Machine-learning estimates, not calculations

Task: estimate the estimated HSE06 result for an iron substitutional on gallium adjacent to a silicon substitutional on arsenic in GaAs.
Answer: association energy (neutral pair from neutral constituents, > 0 is attractive) 0.28 eV

Q: What does ML-HSE06 give for a magnesium substitutional on calcium adjacent to an yttrium substitutional on calcium in fluorite CaF2?
A: The association energy (Mg_{Ca}× + Y_{Ca}• → (Mg_{Ca}–Y_{Ca})•, > 0 is attractive) is 0.16 eV.

Task: estimate the ML-HSE06 result for a copper substitutional on germanium adjacent to the iron interstitial in α-quartz GeO2.
Answer: association energy (neutral pair from neutral constituents, > 0 is attractive) 5.53 eV

Q: What does surrogate HSE06 give for Cd on Hf's site next to interstitial H in monoclinic HfO2 (P21/c)?
A: The association energy (Cd_{Hf}′′ + H_{i}• → (Cd_{Hf}–H_{i})′, > 0 is attractive) is 1 eV.

Q: What does estimated HSE06 give for a manganese substitutional on yttrium adjacent to the potassium interstitial in C-type Y2O3?
A: The association energy (neutral pair from neutral constituents, > 0 is attractive) is 3.78 eV.

Task: estimate the ML-HSE06 result for B on Mo's site next to interstitial H in 2H-MoS2 (P63/mmc).
Answer: association energy (B_{Mo}′′ + H_{i}× → (B_{Mo}–H_{i})′′, > 0 is attractive) 2.1 eV

Q: What does ML-predicted HSE06 give for Ag on Si's site next to interstitial Li in diamond cubic Si (Fd-3m)?
A: The association energy (Ag_{Si}× + Li_{i}• → (Ag_{Si}–Li_{i})•, > 0 is attractive) is 0.42 eV.

Task: estimate the ML-HSE06 result for a scandium substitutional on lanthanum adjacent to a vacancy on the lanthanum sublattice in hexagonal La2O3 (P-3m1).
Answer: association energy (neutral pair from neutral constituents, > 0 is attractive) 0.48 eV

Q: What does estimated HSE06 give for a zirconium substitutional on gallium adjacent to the sodium interstitial in CuAu-I ordered In0.5Ga0.5As (P-4m2) (ordered arrangement of the alloy atoms)?
A: The association energy (Fermi level at the valence band maximum, > 0 is attractive) is -0.23 eV.

Q: What does ML-HSE06 give for Sn on Al's site next to interstitial O in zinc-blende AlAs (F-43m)?
A: The association energy (neutral pair from neutral constituents, > 0 is attractive) is 0 eV.

Task: estimate the estimated HSE06 result for a fluorine substitutional on carbon adjacent to a selenium substitutional on silicon in 4H-SiC.
Answer: association energy (F_{C}• + Se_{Si}× → (F_{C}–Se_{Si})•, > 0 is attractive) 2.44 eV

Task: estimate the estimated HSE06 result for a lithium substitutional on aluminum adjacent to the iron interstitial in rhombohedral LaAlO3.
Answer: association energy (Li_{Al}× + Fe_{i}••• → (Li_{Al}–Fe_{i})•••, > 0 is attractive) 1.49 eV

Task: estimate the ML-HSE06 result for an oxygen-on-gallium antisite adjacent to a rhenium substitutional on gallium in β-Ga2O3.
Answer: association energy (O_{Ga}′ + Re_{Ga}• → (O_{Ga}–Re_{Ga})×, > 0 is attractive) 1.61 eV

Q: What does surrogate HSE06 give for a germanium substitutional on titanium adjacent to a nitrogen substitutional on oxygen in anatase TiO2 (I41/amd)?
A: The association energy (Ge_{Ti}× + N_{O}••••••• → (Ge_{Ti}–N_{O})•••••••, > 0 is attractive) is 0.31 eV.

Task: estimate the ML-predicted HSE06 result for the potassium interstitial adjacent to the sodium interstitial in C (Fd-3m).
Answer: association energy (K_{i}• + Na_{i}• + 2 e⁻ → (K_{i}–Na_{i})×, > 0 is attractive) 0.62 eV

Task: estimate the ML-HSE06 result for a gallium substitutional on tungsten adjacent to a silicon substitutional on tungsten in 2H-WS2 (P63/mmc).
Answer: association energy (neutral pair from neutral constituents, > 0 is attractive) 0.36 eV